Estimates, from a fitted model

Each compound, then its ML-estimated bulk modulus [GPa]
Rh3Sc0.8Hf0.2 = 200
cubic Nd1.98Pr0.02Pb2O7 [Fd-3m, no. 227] = 160
MoO = 230
FeCu2 = 130
Mn4N0.6P0.2 = 130
ErTaPt = 160
TbAs0.8P0.2 = 90
tetragonal Pt2P [I4/mcm, no. 140] = 210